# Estimates from a network trained on simulations (not calculations)

InSe(0001) [P6₃/mmc] with a tetragonal Cu₂ZnGeSe₄(101) overlayer; ML-r2SCAN+rVV10; closest atomic contact across the interface 2.85 Å
SnGe2Te3 (Immm); ML-r2SCAN+rVV10; mean imaginary dielectric constant ε₂ due to interband transitions at wavelengths of 800 to 2500 nm 72.2